Estimates, from a fitted model

For each compound: ML-estimated shear modulus [gigapascals]; ML-estimated energy of formation [eV per atom]
La₃Si₂BrO₈ is 49.0 -3.52
Ti₀.₄₈Al₁.₅₂ is 89 -0.38
B₀.₉O₀.₁ is 197 -0.58
TaW₂ is 115 -0.05
GeB₄ [R3̄m] is 138 -0.04
TiCdZrO₅ is 62 -2.96
Mg₂Hg₃GeO₇ is 35.4 -1.59
Cr₅Al₂Sb₆ is 36.9 -0.13